Formula	Space group	System	Functional	Remark	Result
TaSiO$_x$N$_y$ glass (Ta:Si = 51:49, O:N = 60:40)	-	-	ML-r2SCAN	a learned potential made the glass	formation energy E$_f$ -2.06 eV per atom
TiCu	P4/mbm	Cu migration by the interstitial mechanism, path: the easiest	ML-r²SCAN on a learned potential's paths	-	migration barrier 0.09 eV
Si$_{0.58}$Ga$_{0.37}$Ge$_{0.05}$O$_{1.815}$ glass	-	-	ML-r²SCAN+rVV10	a learned potential made the glass	ΔE$_f$ -2.53 eV per atom
GdTiVAs2O11	I41/a	N on O's site, in the growth that favours it most	ML-r²SCAN with HSE06 band edges	further charges may be stable	ΔH$_f$ (E$_F$ = E$_{VBM}$ + E$_g$/2) 4.31 eV
CaAl2InMoO10	P-3	-	ML-r2SCAN	-	isotropic average of the lattice thermal conductivity tensor at 300 K without isotopic disorder (phonon Boltzmann equation, r2SCAN meta-GGA) 3.8 W m-1 K-1
Cu$_2$CdGeSe$_4$	I$\bar{4}$2m	Mg dopant on a Cu site	ML-r²SCAN with HSE06 band edges	further charges may be stable	ε(0/+1) − E$_v$ 0.85 eV
Ca$_3$Zn gate electrode on a-Al$_2$O$_3$	-	-	ML-r2SCAN	a learned potential made the glass; this method failed a lab check	eWF 3.27 eV
FeRhSi$_2$	P2$_1$	-	ML-r2SCAN	-	K$_0$ 201 GPa